{"formula": "MgMnO6Ti2", "sg": "R-3", "xc": "ML-r²SCAN+U+rVV10", "ΔE_f [eV per atom]": -3.05}
{"formula": "amorphous Ge6Te63Se31", "xc": "ML-r²SCAN+rVV10", "remark": "a learned potential made the glass", "Young's modulus (Y) [GPa]": 17.6}